Estimated by a model fitted to DFT

Formula	Method	Remark	Work of separation [J/m²]
orthorhombic K$_{2}$Se$_{3}$ (110) grown on tetragonal MgF$_{2}$ (110)	surrogate r²SCAN+rVV10	-	0.47
Fm-3m YN(100) on Pnnm RuSb2(101)	surrogate r²SCAN+rVV10	-	1.27
α-Al (111) grown on orthorhombic perovskite BaTiO$_{3}$ (100)	surrogate r²SCAN+rVV10	this method failed a lab check: work of separation	1.37
NaCl-type ThSe (100) grown on α-Th (110)	surrogate r²SCAN+rVV10	-	1.53
P4/mmm CuAu(001) on I4/mmm XeF2(101)	surrogate r²SCAN+rVV10	this method failed a lab check: work of separation	2.62
I41/amd HfSiO4(110) on Ibam SiSe2(100)	surrogate r²SCAN+rVV10	-	0.17
AlB2-type ThNi$_{2}$ (10-10) grown on CaF2-type NiSi$_{2}$ (111)	surrogate r²SCAN+rVV10	-	4.61
SiC (110) (F-43m) grown on pyrochlore Lu$_{2}$Sn$_{2}$O$_{7}$ (110)	surrogate r²SCAN+rVV10	-	1.7
hexagonal close-packed Os (0001) grown on cubic LaCd (110)	surrogate r²SCAN+rVV10	-	3.36
CsCl-type TiTc (100) grown on cubic ZnSe (100)	surrogate r²SCAN+rVV10	this method failed a lab check: work of separation	2.08
tetragonal TaMoN (001) grown on cubic PbS (100)	surrogate r²SCAN+rVV10	this method failed a lab check: work of separation	1.41
hexagonal BaAg$_{5}$ (0001) grown on tetragonal Ba$_{2}$SnO$_{4}$ (001)	surrogate r²SCAN+rVV10	this method failed a lab check: work of separation	0.68
TiAl3-type NbGa$_{3}$ (101) grown on orthorhombic Cu$_{2}$GeTe$_{3}$ (101)	surrogate r²SCAN+rVV10	-	1.59
rhombohedral Ni$_{3}$S$_{2}$ (10-11) grown on hexagonal HfB$_{2}$ (0001)	surrogate r²SCAN+rVV10	-	3.93
L12 TmIn$_{3}$ (111) grown on hexagonal LaZn$_{5}$ (0001)	surrogate r²SCAN+rVV10	-	2.18
TiO$_{2}$ (100) (P4$_{2}$/mnm) grown on cubic CoO (100)	surrogate r²SCAN+rVV10	-	1.19